ML-DFT (r2SCAN) gives FrCuAl(PO4)2 (P21/c, no. 14) a logarithmic volume derivative of the magnetic moment of -0.01. ML-DFT (r2SCAN) gives NbV5Ir6 (P2/m, no. 10) a density of states at the Fermi level of 0.583 per eV per atom.